All values below are estimates from a machine-learned model of what the named method would give, not calculations or measurements. Some random noise has been added.

With ML-predicted HSE06, the pairing energy for neutral pair from neutral constituents (positive if bound) for a pair made of a sulfur-for-germanium substitution and a gallium-for-germanium substitution in zincblende Si0.5Ge0.5 (an ordered alloy) is about 1.0 eV.
In this work, the work of separation after relaxation for the K(110)/LaB6(111) stack with 1.3e15 atoms/cm² of H between the layers (remark: not checked against measurements) at the ML-predicted r2SCAN level is 0.7 J m⁻².
Estimated pair binding energy (neutral defects, energy released on pairing) for a Zn interstitial adjacent to a Bi dopant on a F site (Zn(i)–Bi(F)) in fluorite CaF2 (ML-predicted HSE06): 3.6 eV.
For the Ti_{i}-C_{i} associate in elemental silicon, the ML-predicted HSE06 complex binding energy (neutral pair from neutral constituents, energy released on pairing) is 2.02 eV.
